# Surrogate-model predictions for known or invented materials (not simulated directly)

crystal, space group, method, bulk modulus B [GPa]
tetragonal BaAgAuGe2, No. 129, ML-r2SCAN+rVV10, 74
trigonal Cs3Hg2MnCl9, No. 164, ML-r2SCAN+rVV10, 36.6
tetragonal Sm2MgSi2, No. 127, ML-DFT (r2SCAN), 78
orthorhombic Ni9GaB8, No. 63, ML-DFT-PBEsol, 256